# A fitted model's guesses for known or invented materials (not simulated directly)

When amorphous Te29Ge4Sb3Se64 is calculated with ML-r2SCAN with HSE06's shift (remark: a learned potential made the glass; this method failed a lab check), the estimated Tauc gap is 1.0 eV.
When a-Si18.9Ti17.2Ca5.9O18N40 is calculated with ML-r2SCAN with HSE06's shift (remark: a learned potential made the glass; this method failed a lab check), the estimated Tauc gap is 3.2 eV.
When a-Si39.1Zr2.5O8.8N49.6 is calculated with ML-r2SCAN with HSE06's shift (remark: a learned potential made the glass; this method failed a lab check), the estimated Tauc gap is 3.7 eV.
We ran ML-r2SCAN with HSE06's shift on a-Ca30.3Na18.2Sr6.6O42.6N2.2 (remark: a learned potential made the glass; this method failed a lab check) and found that its estimated Tauc gap is 3.2 eV.
When a-Ta15.3P11.4Mg3.3O70 is calculated with ML-r2SCAN with HSE06's shift (remark: a learned potential made the glass; this method failed a lab check), the estimated Tauc gap is 4.9 eV.
We ran ML-r2SCAN with HSE06's shift on amorphous Hf54Al24Ta22 oxide (remark: a learned potential made the glass; this method failed a lab check) and found that its estimated Tauc gap is 5.0 eV.
We ran ML-r2SCAN with HSE06's shift on a-Al41.3Sr7.3O15.9N35.5 (remark: a learned potential made the glass; this method failed a lab check) and found that its estimated Tauc gap is 3.8 eV.
We ran ML-r2SCAN with HSE06's shift on a-Al26.7Si13.3B3O28.5N28.5 (remark: a learned potential made the glass; this method failed a lab check) and found that its estimated Tauc gap is 4.8 eV.
We ran ML-r2SCAN with HSE06's shift on amorphous Ge50Se33Te17 (remark: a learned potential made the glass; this method failed a lab check) and found that its estimated Tauc gap is 0.6 eV.
We ran ML-r2SCAN with HSE06's shift on a-GaAsTeSe (atomic ratio Ga:As:Te:Se = 37:29:27:7) (remark: a learned potential made the glass; this method failed a lab check) and found that its estimated Tauc gap is 1.0 eV.
When a-ScGeSbSe (atomic ratio Sc:Ge:Sb:Se = 32:19:27:22) is calculated with ML-r2SCAN with HSE06's shift (remark: a learned potential made the glass; this method failed a lab check), the estimated Tauc gap is 1.3 eV.
We ran ML-r2SCAN with HSE06's shift on a-Te12.6Bi10.2Zr7.4Hf4.9O65 (remark: a learned potential made the glass; this method failed a lab check) and found that its estimated Tauc gap is 3.7 eV.
We ran ML-r2SCAN with HSE06's shift on amorphous Ge71Bi21Zr8 oxide (remark: a learned potential made the glass; this method failed a lab check) and found that its estimated Tauc gap is 4.6 eV.
We ran ML-r2SCAN with HSE06's shift on a-Al40.8Sr4.5O32.2N22.4 (remark: a learned potential made the glass; this method failed a lab check) and found that its estimated Tauc gap is 4.2 eV.
When a-Hf24.9Lu3.7Zr3Nb2O66.4 is calculated with ML-r2SCAN with HSE06's shift (remark: a learned potential made the glass; this method failed a lab check), the estimated Tauc gap is 4.7 eV.
When a-Hf17.8Zr6.7Al5.4Nb3.7O66.4 is calculated with ML-r2SCAN with HSE06's shift (remark: a learned potential made the glass; this method failed a lab check), the estimated Tauc gap is 4.5 eV.